Estimates, from a fitted model

# ML-estimated Debye temperature θ_D [K]; ML-estimated bulk modulus [GPa]; ML-estimated volume per atom [Å^3]
LaCsZr3Sb5: 208, 48.1, 29.9
BaCu1.86N0.1P1.9: 303, 63, 19.20
Br8 Co6 I27 Sr3 Tb5: 123, 15.2, 36.8
Cs4HgS0.2Se3.8HO0.5: 115, 15.2, 35.0
zinc platinum antimonide (ZnPtSb): 225, 123, 19.46
Sr-Co-Ga compound SrCo2Ga9: 320, 80, 17.38
lanthanum copper silver telluride (LaCu0.08Ag0.32Te2): 202, 49.7, 30.9
Eu-Ir-Al compound EuIrAl3: 280, 93, 18.89